crystal, space group, system, method, remark, result
HgAuF5(201), "P-1, No. 2", -, ML-DFT (r2SCAN), -, ionisation energy 8.4 eV
IrGa/6H-SiC (0001), -, -, ML-r2SCAN with HSE06 band edges, this method failed a lab check, n-SBH 1.4 eV
amorphous 59.2SnO2–27.5In2O3–13.4Ga2O3 (mol%), -, -, ML-r2SCAN+rVV10, a learned potential made the glass, formation energy relative to the pure elements -1.8 eV/atom
NaLaHf2S6, "C2/m, No. 12", hafnium monovacancy (V_Hf), ML-r2SCAN+rVV10 with HSE06 band edges, further charges may be stable, (−/0) acceptor level above the valence band 1.1 eV